Compound  Space group  System  Functional  Remark  Result
Na2CO3  No. 194  -  ML-rev-vdW-DF2  -  energy of formation -1.81 eV per atom
K2SnOSe2  Cmc21  -  ML-r²SCAN  -  energy of formation -1.31 eV per atom
fcc Rh  -  single manganese impurity atom  ML-r²SCAN  -  heat of solution from its element -0.84 eV
V4RuMn (101)  No. 123  -  ML-r²SCAN  -  work function 3.77 eV
Sc5Se3  P63/mcm  (10-11) surface  ML-r²SCAN  -  work function 3.09 eV
palmierite (K2Pb(SO4)2)  -  Tb on Pb's site  ML-HSE  further charges may be stable; 4f levels left out  transition level above valence band (+1/0) 4.76 eV
NiAs contact to diamond(111)  -  -  ML-r²SCAN  -  interface energy 3.46 J/m²
Cu2Ta4O11  No. 2  temp. 300 K  ML-r2SCAN+U  -  isotopically pure lattice thermal conductivity 1.79 W/(m K)